Quick answer: Sn₀.₈₆Ge₀.₁₄Te has a room-temperature ML-estimated CTE of 17 10⁻⁶/K.